monoclinic Mg4Li3NaP4 (space group No. 9) (temperature: 300) was studied in ML-r²SCAN, where its average lattice thermal conductivity κL at 300 K without isotope scattering (Boltzmann transport equation, r2SCAN) equals 2.29 W m⁻¹ K⁻¹.

Within ML-r2SCAN+rVV10, trigonal Zn3TiMgS6 (space group No. 151) (at 300 K) is found to have an isotopically pure κph of 4.5 W m⁻¹ K⁻¹.

Within ML-r²SCAN, triclinic Ca2Ba2XeF9 (space group No. 1) (temperature: 300) is found to have an average lattice thermal conductivity κL at 300 K without isotope scattering (Boltzmann transport equation, r2SCAN) of 1.04 W m⁻¹ K⁻¹.

Within ML-r²SCAN, orthorhombic ScAuSrS3 (space group No. 62) (at 300 K) is found to have an isotopically pure κph of 1.25 W m⁻¹ K⁻¹.